ML estimates for materials that may not exist.

Crystal	Method	Remark	Young's modulus [GPa]
amorphous zirconium gallium titanium oxide (Ga/(Zr+Ga+Ti) = 0.23, Ti/(Zr+Ga+Ti) = 0.07)	ML-r²SCAN+rVV10	a learned potential made the glass	133
amorphous silicon calcium yttrium oxide (Ca/(Si+Ca+Y) = 0.19, Y/(Si+Ca+Y) = 0.1)	ML-r²SCAN+rVV10	a learned potential made the glass	70
a-In–Sb–Se (16 at.% In, 29 at.% Sb and 55 at.% Se)	ML-r²SCAN+rVV10	a learned potential made the glass	25.5
amorphous Ge69Cu16In15 oxide	ML-r²SCAN+rVV10	a learned potential made the glass	63